The C_{Se} defect in rhombohedral InSe (indium monoselenide) (R3m) was studied in ML-r2SCAN+rVV10 with HSE06 band edges (remark: further charges may be stable), where its (0/1-) defect level below the bottom of the conduction band equals 0.63 eV. cubic Nb₆Mo₂CN (Fm3̄m) was studied in ML-r²SCAN, where its mean atomic volume equals 15.1 Å3/atom. Within ML-r2SCAN+rVV10, the (20-1) surface of ErBr4 (C2/m) (from the bulk band edges) (remark: 4f levels left out) is found to have an electron affinity of 5.06 eV. the RuAl(110)–BaO-terminated BaZrO₃(001) interface was studied in ML-r2SCAN+rVV10, where its interfacial spacing d equals 2.53 Å. Pm-3m TbHg(110) on P63/mmc MoTe2(0001) was studied in ML-r2SCAN+rVV10 with HSE06 band edges (remark: this method failed a lab check; 4f levels left out), where its Schottky barrier Φp equals 0.91 eV. Within ML-r²SCAN, tetragonal Sc₄Al₃Te₄Pt₁₅Se₄ (P4mm) is found to have a reflectivity at 650 nm of 53.7 %. Within ML-r2SCAN+rVV10 shifted to the HSE06 gap, triclinic EuAl₂Hg₂Se₂Cl₄ (P1̄) is found to have a predicted absorption onset energy minus bandgap of 0.243 eV. Mn4F12Cu3B20 (P-1) was studied in ML-r2SCAN+rVV10 shifted to the HSE06 gap, where its n at 589 nm equals 2.57. The Zr_{Sc} defect in rhombohedral ScInSe₂ (R3m) was studied in ML-HSE (remark: further charges may be stable), where its (1+/0) defect level below the bottom of the conduction band equals 0.02 eV. monoclinic Zr₅Ti₂ (C2/c) was studied in ML-r²SCAN, where its Young's modulus (Y) equals 103 GPa. Pnma PtSi(100) on Pm-3m TiRe(100) was studied in ML-r2SCAN+rVV10, where its Φ(PtSi) − Φ(TiRe) equals 0.57 eV. the rhombohedral GeTe(112̄0)/tetragonal MnF₂(110) interface was studied in ML-r2SCAN+rVV10, where its interface dipole (ID) equals -0.43 eV. Within ML-r2SCAN+rVV10, amorphous Si₀.₄₇B₀.₄₅P₀.₀₈O₁.₈₁ (remark: a learned potential made the glass) is found to have an avg. CN of cations of 3.56. Within ML-r2SCAN and r2SCAN+rVV10, Ba4TeS3 (R-3m) is found to have an ε_ion of 8.1. cubic Mn₂CoGe (F4̄3m) was studied in ML-r²SCAN, where its interband part of Im ε(ω) at a photon energy of 0.5 eV equals 26.4. orthorhombic Ba₅Ca₂Rh₃ (Cmc2₁) was studied in ML-r²SCAN, where its reflectance at the local minimum of the reflection spectrum equals 45.7 %.